Machine-learning estimates for known or invented materials (not simulated directly).

We ran ML-r2SCAN on MnNiCuAl (R-3m) and found that its intrinsic resistivity at 300 K is 9 uOhm cm. We ran ML-r2SCAN on the Hf-Al-Ga compound HfAlGa2 (I4/mmm) and found that its intrinsic resistivity at 300 K is 12 uOhm cm. We ran ML-PBEsol on Mn4Zn3Ir2Pd9Rh6 (Cm) and found that its intrinsic resistivity at 300 K is 53 uOhm cm. We ran ML-r2SCAN on the Ti-Fe-Cu-Ag compound Ti13Fe2Cu4Ag10 (F-43m) and found that its intrinsic resistivity at 300 K is 106 uOhm cm. When the Al-Ir compound AlIr3 (Pm-3m) is calculated with ML-r2SCAN, the intrinsic resistivity at 300 K is 26 uOhm cm. When Ag3Ga (Pmmn) is calculated with ML-r2SCAN, the intrinsic resistivity at 300 K is 7 uOhm cm. When Ta5GaGe2 (I4/mcm) is calculated with ML-r2SCAN, the intrinsic resistivity at 300 K is 42 uOhm cm. We ran ML-PBEsol on Sc4AlSi3Ru3 (F222) and found that its intrinsic resistivity at 300 K is 115 uOhm cm.